Estimates, from a fitted model

# ML-estimated formation energy [eV/at.]; ML-estimated volume per atom [Å³]
tetragonal NaReS₄ (sodium rhenium sulfide) (I4₁/a, #88), -0.57 23.0
cubic intermetallic ZrMo (Pm3̄m, #221), -0.11 18.88
Er3Ga4PS9, -1.50 21.2
Ag₃ReNaRbO₆, -1.20 16.34
BiS₀.₈₅Se₀.₁₅Cl, -0.70 25.6
Na₄PbS₄ (sodium lead sulfide), -0.96 24.4
intermetallic MgY₂, -0.09 29.5
BaNi₂O₃ (barium nickel oxide), -1.79 14.16
P₃Al, -0.39 17.25
Ce₂Al₄Fe₃As₈Rh, -0.73 18.98
Pb₈V₄Eu₃Br₃O₂₁, -2.19 17.02
intermetallic Be₂Sn, 0.09 15.27
AlSi, 0.00 18.38
Rb3AgSnSe3F20, -2.12 16.79
Zr₆N₅ (zirconium nitride), -1.80 13.05
intermetallic Tb₂FeSn₂, -0.64 23.6
ZnTe₂ (zinc telluride), -0.34 27.6
Pt5InSe, -0.31 16.45
CdHOF, -1.67 11.27
Mg(BF4)F, -3.43 12.24
rhombohedral Ru₂GeO₆ (R3m, #160), -1.33 10.18
Sm₃AlO₆ (samarium aluminum oxide), -3.75 13.95
Cu₀.₃Au₀.₇AsO₅.₅H₄, -0.99 10.57
intermetallic TaCd₃, 0.15 19.39
AuI₃ (gold iodide), -0.06 37.5
CdHI, -0.29 26.1
intermetallic GdZn₆, -0.31 17.05
La3AuS6, -1.91 23.8
intermetallic WFe₃, 0.04 12.20
B₂Si₂Pb₂O₉, -2.48 11.71
Fe₀.₈Co₀.₂S₁.₃₃ (iron cobalt sulfide), -0.57 15.86
Zn₀.₅₉Ni₀.₄₁Se (zinc nickel selenide), -0.60 20.2